Machine-learning estimates, not calculations

Calculations on a complex of a Ba dopant on a B site and a Ta dopant on a B site in zinc-blende BN with estimated hybrid DFT (HSE06) yield a binding energy (positive = bound) for (Ba<sub>B</sub>-Ta<sub>B</sub>)<sup>+</sup> formed from Ba<sub>B</sub><sup>-</sup> + Ta<sub>B</sub><sup>2+</sup> of 1.96 eV.
Calculations on a complex of a Re dopant on a C site and a S dopant on a C site in 4H-SiC with ML-hybrid DFT (HSE06) yield a binding energy (positive = bound) for (Re<sub>C</sub>-S<sub>C</sub>)<sup>-</sup> formed from Re<sub>C</sub><sup>-</sup> + S<sub>C</sub><sup>0</sup> of 0.69 eV.
Calculations on a complex of a Re dopant on a Ga site and a Te dopant on an As site in zinc-blende GaAs with ML-estimated hybrid DFT (HSE06) yield a binding energy (positive = bound) for Fermi level in the middle of the gap of 0.3 eV.
With estimated hybrid DFT (HSE06), we obtain for S on O's site next to a vacancy of O in Cu2O [Pn-3m] a binding energy (positive = bound) for (S<sub>O</sub>-V<sub>O</sub>)<sup>0</sup> formed from S<sub>O</sub><sup>0</sup> + V<sub>O</sub><sup>0</sup> of 0.08 eV.